crystal  method  remark  separation work [J m-2]
bilayer of Pt2TlI3  ML-r²SCAN+rVV10  this method failed a lab check  0.332
bilayer of YCCl  ML-r²SCAN+rVV10  this method failed a lab check  0.224
bilayer of AlGaS3  ML-r²SCAN+rVV10  this method failed a lab check  0.271
bilayer of BiTe  ML-r²SCAN+rVV10  this method failed a lab check  0.330